# ML estimates for materials that may not exist (not calculations)

Formula	Space group	Functional	Bulk modulus B [GPa]
AlCr2Ag10PdF23	P21/m, No. 11	ML-r²SCAN	60